According to ML-r²SCAN+U, CsFe2F6 (Pnma) (remark: without LO-TO splitting) has an ω_max(Γ) of 559 1/cm.
At the ML-r²SCAN level, Y3Zr12Al12Ni4Pd4Au (I4/mmm) shows a plasma frequency of 2.06 eV.
At the ML-HSE06+SOC level, In0.8125Al0.1875As0.75Sb0.25/AlAs0.0625Sb0.9375 on AlAs0.25Sb0.75(001) (remark: this method failed a lab check) shows a band offset VBM(first layer) − VBM(second layer) of -0.04 eV.
According to ML-r²SCAN with HSE06 band edges, C(O) in aluminum oxide (Al2O3) (R-3c, #167) (remark: further charges may be stable) has a (0/+) thermodynamic transition level above the valence band edge of 3.04 eV.